Estimated by a model fitted to DFT

According to estimated DFT-HSE06, O-site C adjacent to Zn-site Re in zincite (ZnO) has an association energy for (C_O-Re_Zn)× from C_O′ + Re_Zn• (> 0 is attractive) of 1.76 eV.